A machine-learned model estimated all of the following values to approximate the stated functional; they are not calculations or measurements. Some random noise has been added.

For a system consisting of a vacancy whose nearest neighbours include two Te in Ge with an extra tungsten atom between lattice sites attached, the surrogate hybrid DFT (HSE06) trap binding energy (last interstitial only, all species neutral, positive if trapped) is about 2.22 eV.
Going by surrogate hybrid DFT (HSE06), the binding energy (positive if they attract) (between neutral defects) for a Pt–Pd defect pair (Pt_Si–Pd_i) in zinc-blende SiC should be 2.7 eV.
Using surrogate DFT (r2SCAN), we find that the relaxed film-substrate work of separation for OsB2(110) coated with Na(110), with silicon at a coverage of 1.33 ML at the boundary (remark: not checked against measurements) is 1.2 J m⁻².
What does surrogate hybrid DFT (HSE06) give for the binding energy (positive if they attract) (between neutral defects) of a Sb dopant on a Ge site complexed with an Ag dopant on a Si site in zinc-blende Si₀.₅Ge₀.₅ (No. 216, atomically ordered alloy)? about 1.3 eV.
This section concerns the chlorine interstitial at the boundary between Ge(111) and a film of ZrMo2 (relaxed from COD 1522745) (remark: an idealized interface), whose energy of segregation (dopant at the optimal interface site minus dopant in the semiconductor) in surrogate DFT (r2SCAN) is -2.97 eV.
As for interstitial manganese at the interface of SiGe(110) with an overlayer of Nb (bcc) (remark: an idealized interface), the interfacial dopant segregation energy with surrogate DFT (r2SCAN) comes out at about -2.2 eV.
According to surrogate hybrid DFT (HSE06), the Eb (neutral defects, positive if bound) for a defect pair of a Br atom occupying a Ge lattice site and Sc in an interstitial position in zinc-blende GeSi (ordered alloy phase) equals 2.5 eV.
Going by surrogate hybrid DFT (HSE06), the association energy (positive if bound) for neutral defects for a $\mathrm{Au_{Si}}$-$\mathrm{Na_{i}}$ pair in zincblende SiGe (atomically ordered alloy) should be 1.11 eV.
Within the surrogate hybrid DFT (HSE06) approximation, the binding energy (positive if they attract) (between neutral defects) for Li on Ge's site next to interstitial Zn in diamond-cubic Ge (Fd-3m) takes the value about 2.46 eV.
[surrogate hybrid DFT (HSE06)] The E<sub>b</sub> (neutral pair from neutral constituents, isolated defects minus complex) for interstitial Al next to interstitial Hf in zinc-blende SiGe (F-43m, an ordered alloy) is 1.2 eV.
Surrogate DFT (r2SCAN) interfacial dopant segregation energy for interstitial sodium located at the Si(110)/ZrVSi boundary (remark: an idealized interface): -0.1 eV.
